These calculated values have been blurred a little, so none is exact.

System: the Si_{In}-N_{O} complex in cubic In2O3; functional: approximate r²SCAN; lowest calculated energy vs. the NN pair (charge 0, separation 4.78 Å): 0.08 eV.
Based on approximate r²SCAN, the lowest calculated energy vs. the NN pair (charge 0, separation 4.47 Å) for the Hf_{Ga}-Be_{Ga} complex in monoclinic Ga2O3 is estimated at 0.16 eV.
For the lowest calculated energy vs. the NN pair (charge +3, separation 4.28 Å) of the v_{O}-Sn_{In} complex in bixbyite In2O3 (Ia-3), approximate r²SCAN yields -0.38 eV.
Approximate r²SCAN | the F_{N}-Be_{Ga} complex in hexagonal GaN | lowest calculated energy vs. the NN pair (charge +1, separation 3.73 Å) | 1.1 eV
